Po3 Rb3 Si1 (No. 12) | ML-HSE06 | estimated energy gap 1.9 eV